Predictions of a model fitted to DFT for materials that may not exist (not simulated directly).

When P6/mmm AlB2(0001) on I-42d AgGaSe2(101), fit 3 is calculated with ML-r²SCAN+rVV10 with HSE06 band edges (remark: this method failed a lab check), the n-type Schottky barrier is 0.32 eV.